Estimates, from a fitted model

ML-estimated energy gap [electron-volts]
Li₂EuGeSe₄ is 2.2
K2Mo15O32 is 0.67
indium scandium oxide InScO₃ is 4.1
Ca₃Dy₂Hf₃P₄S₂₂ is 2.4
InPOSe₃ is 2.5
Nd₀.₉La₂.₁C₆N₁₁ is 3.9
K2GeZr2Se9 is 1.7
InP₀.₉₃Sb₀.₀₇ is 1.2